Within ML-DFT-r2SCAN, a-Fe0.9Ni0.04Y0.03B0.03 (remark: a learned potential made the glass) is found to have a mean coordination of 12.5.
a-Sn0.55Al0.26Sb0.19 was studied in ML-r2SCAN+rVV10 (remark: a learned potential made the glass), where its mean coordination equals 4.9.
a-Zr0.56Hf0.1Ta0.08B0.26 was studied in ML-DFT-r2SCAN (remark: a learned potential made the glass), where its mean coordination equals 11.6.
amorphous Co63P24Si13 was studied in ML-DFT-r2SCAN (remark: a learned potential made the glass), where its mean coordination equals 11.1.
Within ML-DFT-r2SCAN, a-Fe0.7Co0.17Ta0.05B0.08 (remark: a learned potential made the glass) is found to have a mean coordination of 12.5.
Within ML-DFT-r2SCAN, amorphous Fe81Sr14Ta5 alloy (remark: a learned potential made the glass) is found to have a mean coordination of 11.8.
Within ML-r2SCAN+rVV10, non-crystalline Ta0.5C0.08N0.19H0.23 (ρ = 1.921 g/cm³) (remark: a learned potential made the glass; the potential biases the coordination) is found to have a mean coordination of 6.0.
amorphous As36Ge12Sb9Hf43 was studied in ML-r2SCAN+rVV10 (remark: a learned potential made the glass), where its mean coordination equals 8.0.
non-crystalline Ge0.33As0.34S0.33 was studied in ML-r2SCAN+rVV10 (remark: a learned potential made the glass), where its mean coordination equals 3.0.
Within ML-DFT-r2SCAN, a-Co0.69La0.17P0.14 (remark: a learned potential made the glass) is found to have a mean coordination of 11.4.
non-crystalline CH (atomic ratio C:H = 75:25, ρ = 1.823 g/cm³) was studied in ML-r2SCAN+rVV10 (remark: a learned potential made the glass; the potential biases the coordination), where its mean coordination equals 3.1.
amorphous As6Se62Te32 was studied in ML-r2SCAN+rVV10 (remark: a learned potential made the glass), where its mean coordination equals 2.1.
a-Fe0.63Sc0.16B0.21 was studied in ML-DFT-r2SCAN (remark: a learned potential made the glass), where its mean coordination equals 11.9.
non-crystalline Nb0.29Ag0.22H0.49 (ρ = 1.849 g/cm³) was studied in ML-r2SCAN+rVV10 (remark: a learned potential made the glass; the potential biases the coordination), where its mean coordination equals 6.8.
a-Co0.74Y0.13Al0.06B0.07 was studied in ML-DFT-r2SCAN (remark: a learned potential made the glass), where its mean coordination equals 12.0.
Within ML-r2SCAN+rVV10, non-crystalline Sn0.32Ga0.12Si0.2Te0.36 (remark: a learned potential made the glass) is found to have a mean coordination of 3.3.
Within ML-r2SCAN+rVV10, amorphous W47Sb29Ba24 (remark: a learned potential made the glass) is found to have a mean coordination of 9.1.
Within ML-DFT-r2SCAN, a-Fe0.67Si0.12B0.14P0.07 (remark: a learned potential made the glass) is found to have a mean coordination of 11.9.
Within ML-r2SCAN+rVV10, non-crystalline Si–N (56 at.% Si and 44 at.% N, ρ = 2.550 g/cm³) (remark: a learned potential made the glass; the potential biases the coordination) is found to have a mean coordination of 3.5.
Within ML-r2SCAN+rVV10, a-Y51B43H6 (2.944 g/cc) (remark: a learned potential made the glass; the potential biases the coordination) is found to have a mean coordination of 7.2.
amorphous C97H3 at 3.220 g/cm³ was studied in ML-r2SCAN+rVV10 (remark: a learned potential made the glass; the potential biases the coordination), where its mean coordination equals 3.8.
non-crystalline Si–B (76 at.% Si and 24 at.% B, ρ = 2.516 g/cm³) was studied in ML-r2SCAN+rVV10 (remark: a learned potential made the glass; the potential biases the coordination), where its mean coordination equals 4.3.
a-Zr0.46Fe0.2Ni0.1B0.24 was studied in ML-DFT-r2SCAN (remark: a learned potential made the glass), where its mean coordination equals 11.5.
Within ML-DFT-r2SCAN, a-Al0.51Ir0.49 (remark: a learned potential made the glass) is found to have a mean coordination of 10.9.